Estimated by a model fitted to DFT

surrogate r2SCAN+rVV10 predicts that Pnma Co2Si(100) on I4/m Nb5Se4(110) has a work of separation W_sep of 2.55 J m-2.

surrogate r2SCAN+rVV10 predicts that Ca(111) in contact with HfC(110) (rock salt type) (remark: this method has passed no lab check, and failed one on pairs that react) has a work of separation W_sep of 2.98 J m-2.